Approximate values from a learned model for known or invented materials (not simulated directly).

| crystal | symmetry | system | theory | result |
|---|---|---|---|---|
| NaSb5Te2P2Se12 | P21 | - | ML-r2SCAN+rVV10 | predicted electronic band gap 1.24 eV |
| (100)-oriented C18H14N4S3 surface | C2/c | from the bulk band edges | ML-r²SCAN | E_vac − E_VBM 5.05 eV |